Estimates for ideal, clean interfaces

surrogate r2SCAN+rVV10 gives orthorhombic CrB(111) on tetragonal Zr2Ni(211) a work of separation of 4.47 J/m².
surrogate r2SCAN+rVV10 predicts that tetragonal HfH2(112) on monoclinic Ta2Se3(10-1) has a work of separation of 1.3 J/m².
surrogate r2SCAN+rVV10 predicts that Sc(0001) on a Ta-terminated TaN(10−12) (tungsten carbide type) substrate (remark: this method has passed no lab check, and failed one on pairs that react) has a work of separation of 3.41 J/m².
surrogate r2SCAN+rVV10 gives Pnma Co2Si(001) on P-6m2 WN(0001) a work of separation of 5.89 J/m².
surrogate r2SCAN+rVV10 predicts that cubic Co2MnGa(111) on monoclinic Nb6C5(110) has a work of separation of 4.57 J/m².
surrogate r2SCAN+rVV10 gives Au(001) on a TiSi-terminated Mn5Si3-structured Ti5Si3(10−11) substrate (remark: this method has passed no lab check, and failed one on pairs that react) a work of separation of 3.16 J/m².
surrogate r2SCAN+rVV10 predicts that hexagonal Hf5Al3N(10-10) on cubic FeCo(110) has a work of separation of 4.33 J/m².
surrogate r2SCAN+rVV10 predicts that bcc Cs(100) on rhombohedral Ba2BiSbO6(01-12) (remark: this method failed a lab check: work of separation) has a work of separation of 0.87 J/m².